ML-r2SCAN+rVV10 gives amorphous As74Ca15Y11 oxynitride with 20% N (remark: a learned potential made the glass) a dens. of 4.43 g/cm3.
ML-r2SCAN+rVV10 gives Si₀.₇₁Ta₀.₂₉OxNy glass (N/(N+O) = 0.58) (remark: a learned potential made the glass) a dens. of 4.96 g/cm3.
ML-r2SCAN+rVV10 gives Ta₂O₅-Nb₂O₅-La₂O₃ glass (27 mol% Nb₂O₅ and 26 mol% La₂O₃, balance Ta₂O₅) (remark: a learned potential made the glass) a dens. of 6.53 g/cm3.
ML-r2SCAN+rVV10 gives As₃₈Ge₃Se₄₁Te₁₈ glass (remark: a learned potential made the glass) a dens. of 4.71 g/cm3.
ML-r2SCAN+rVV10 gives amorphous Sn93Y7 oxynitride with 24% N (remark: a learned potential made the glass) a dens. of 6.43 g/cm3.
ML-r2SCAN+rVV10 gives Ag₂₃Se₇₇ glass (remark: a learned potential made the glass) a dens. of 5.57 g/cm3.
ML-r2SCAN+rVV10 predicts that Ge₄₄Sb₂₁Ta₃₅ glass (remark: a learned potential made the glass) has a dens. of 9.69 g/cm3.
ML-r2SCAN+rVV10 predicts that SnO₂-Ga₂O₃-ZnO-In₂O₃ glass (29.8 mol% ZnO, 15.5 mol% Ga₂O₃ and 3.6 mol% In₂O₃, balance SnO₂) (remark: a learned potential made the glass) has a dens. of 6.14 g/cm3.
ML-r2SCAN+rVV10 gives amorphous Hf65Al31Co4 oxide (remark: a learned potential made the glass) a dens. of 7.87 g/cm3.
ML-r2SCAN+rVV10 gives non-crystalline Al₃₈Ga₂₈La₁₈Sb₁₆ (remark: a learned potential made the glass) a dens. of 5.26 g/cm3.
ML-r2SCAN+rVV10 predicts that Si₀.₇₂Ba₀.₁₇Y₀.₁₁OxNy glass (N/(N+O) = 0.38) (remark: a learned potential made the glass) has a dens. of 3.61 g/cm3.
ML-r2SCAN+rVV10 predicts that amorphous Zn43In35Sn22 oxide (remark: a learned potential made the glass) has a dens. of 6.40 g/cm3.
ML-r2SCAN+rVV10 gives In₂O₃-SnO₂-GeO₂ glass (36.1 mol% In₂O₃ and 15 mol% GeO₂, balance SnO₂) (remark: a learned potential made the glass) a dens. of 6.54 g/cm3.
ML-r²SCAN gives non-crystalline Nb₁₅Ta₄₆Ti₃₉ (remark: a learned potential made the glass) a dens. of 10.67 g/cm3.
ML-r²SCAN gives non-crystalline Al₄Ni₇₉P₁₇ (remark: a learned potential made the glass) a dens. of 8.08 g/cm3.
ML-r2SCAN+rVV10 gives ZrO₂-HfO₂-Al₂O₃ glass (37.6 mol% HfO₂ and 17.6 mol% Al₂O₃, balance ZrO₂) (remark: a learned potential made the glass) a dens. of 6.34 g/cm3.
ML-r2SCAN+rVV10 predicts that amorphous Al86B14 oxynitride with 37% N (remark: a learned potential made the glass) has a dens. of 2.98 g/cm3.
ML-r2SCAN+rVV10 gives In₂O₃-HfO₂-Ga₂O₃ glass (31.9 mol% HfO₂ and 10.9 mol% Ga₂O₃, balance In₂O₃) (remark: a learned potential made the glass) a dens. of 7.22 g/cm3.
ML-r2SCAN+rVV10 gives GeO₂/Al₂O₃-doped ZnO glass (19.8 mol% GeO₂ and 4.2 mol% Al₂O₃) (remark: a learned potential made the glass) a dens. of 5.07 g/cm3.
ML-r2SCAN+rVV10 gives Ge₄₀S₃₁Te₂₉ glass (remark: a learned potential made the glass) a dens. of 4.35 g/cm3.
ML-r2SCAN+rVV10 predicts that non-crystalline In₃₇Sb₂₇Ti₃₆ (remark: a learned potential made the glass) has a dens. of 6.39 g/cm3.
ML-r2SCAN+rVV10 gives Si₀.₈₁Al₀.₁₉OxNy glass (N/(N+O) = 0.43) (remark: a learned potential made the glass) a dens. of 2.77 g/cm3.
ML-r2SCAN+rVV10 predicts that Ge₄₉Sb₂₁Te₃₀ glass (remark: a learned potential made the glass) has a dens. of 5.62 g/cm3.
ML-r2SCAN+rVV10 gives Hf₀.₆₅Zr₀.₂₃Si₀.₁₂O₂ glass (remark: a learned potential made the glass) a dens. of 7.73 g/cm3.
ML-r2SCAN+rVV10 predicts that Ga₂O₃-BaO-ZrO₂ glass (36.1 mol% BaO and 25 mol% ZrO₂, balance Ga₂O₃) (remark: a learned potential made the glass) has a dens. of 5.15 g/cm3.
ML-r2SCAN+rVV10 predicts that Ge₀.₅₉Lu₀.₂₉Zr₀.₁₂OxNy glass (N/(N+O) = 0.16) (remark: a learned potential made the glass) has a dens. of 6.09 g/cm3.
ML-r2SCAN+rVV10 gives Si₀.₅₁P₀.₃₅Hf₀.₁₄OxNy glass (N/(N+O) = 0.14) (remark: a learned potential made the glass) a dens. of 3.26 g/cm3.
ML-r2SCAN+rVV10 gives Nb₀.₈₈Si₀.₁₂O₂.₄₄ glass (remark: a learned potential made the glass) a dens. of 3.88 g/cm3.
ML-r2SCAN+rVV10 predicts that Nb₀.₄₇B₀.₃₈Ca₀.₁₅OxNy glass (N/(N+O) = 0.08) (remark: a learned potential made the glass) has a dens. of 3.71 g/cm3.
ML-r2SCAN+rVV10 gives Se₃₀Si₁₄Te₅₆ glass (remark: a learned potential made the glass) a dens. of 4.78 g/cm3.
ML-r2SCAN+rVV10 gives Ag₃₈Se₅₁Zn₁₁ glass (remark: a learned potential made the glass) a dens. of 6.60 g/cm3.
ML-r²SCAN predicts that non-crystalline B₁₀Fe₇₂Mn₇Mo₁₁ (remark: a learned potential made the glass) has a dens. of 7.78 g/cm3.